Estimates for ideal, clean interfaces

La(001) on LiCl(110) | surrogate r2SCAN+rVV10 (remark: this method failed a lab check: a work of adhesion's change between two substrates) | reversible work per unit area to separate the interface into two free surfaces: 0.46 J m⁻²
Co2Si(001) [Pnma] on a GeO2(10-11) [P3121] substrate | surrogate r2SCAN+rVV10 (remark: this method failed a lab check: work of separation) | work per unit area to separate the interface into two free surfaces: 2.14 J m⁻²